These calculated values have been blurred a little, so none is exact.

Next is aluminum substituting for hafnium adjacent to strontium substituting for hafnium (Al_{Hf}–Sr_{Hf}) in hafnium dioxide (Pca21, #29) (remark: the host may rearrange around Al_Hf–Sr_Hf(-1)), where approximate r²SCAN puts the metastable transition level above valence band (-1/-2) at about 1.09 eV.
Entry for a substitutional magnesium atom adjacent to a substitutional magnesium atom (Mg_{C}–Mg_{C}) in diamond (carbon): approximate r²SCAN metastable transition level above valence band (0/-1) = 2.27 eV.
The value we adopt for the approximate r²SCAN metastable transition level above valence band (-1/-2) of silicon substituting for germanium adjacent to a vacancy on the germanium sublattice (Si_{Ge}–V_{Ge}) in rutile germanium oxide (remark: Si_Ge–v_Ge can rearrange into a lower defect) is about 0.8 eV.
With the approximate HSE functional, the metastable transition level above valence band (0/-1) for phosphorus substituting for silicon adjacent to phosphorus substituting for silicon (P_{Si}–P_{Si}) in β-silicon nitride works out to 4.57 eV.
The predicted metastable transition level above valence band (0/-1) for a substitutional carbon atom adjacent to sodium in an interstitial position (C_{Si}–Na_{i}) in silicon (remark: the host may rearrange around C_Si–Na_i(0); the host may rearrange around C_Si–Na_i(-1)), using approximate HSE, is about 0.68 eV.
In this work, the metastable transition level above valence band (+2/+1) for a native oxygen interstitial adjacent to a native oxygen interstitial (O_{i}–O_{i}) in HZO (Pc, #7, ordered alloy) at the approximate r²SCAN level is 0.54 eV.
If you need the metastable transition level above valence band (+4/+3) for sulfur substituting for nitrogen adjacent to a native nitrogen interstitial (S_{N}–N_{i}) in aluminum nitride (remark: S_N–N_i(+4) has rearranged away from the named sites; S_N–N_i(+4) may not be converged), approximate HSE gives 1.75 eV.
The approximate r²SCAN result for the metastable transition level above valence band (+2/+1) of carbon substituting for oxygen adjacent to lithium substituting for gallium (C_{O}–Li_{Ga}) in β-gallia (C2/m, #12) is 3.1 eV.
Estimated metastable transition level above valence band (+2/+1) for fluorine substituting for oxygen adjacent to fluorine substituting for oxygen (F_{O}–F_{O}) in magnesia (approximate r²SCAN): 5.3 eV.
We report the approximate HSE metastable transition level above valence band (0/-1) for hydrogen in an interstitial position (H_{i}) in monoclinic zirconium oxide as about 2.9 eV.
Within the approximate HSE approximation, the metastable transition level above valence band (0/-1) for carbon substituting for oxygen adjacent to nitrogen substituting for oxygen (C_{O}–N_{O}) in monoclinic gallia takes the value 2.2 eV.
